| Crystal | Functional | Interface energy [J m⁻²] |
|---|---|---|
| PdSn3 on c-BN(001) | ML-r²SCAN | 4.64 |
| AuGa2 in contact with AlN (0001) | ML-r²SCAN | 1.67 |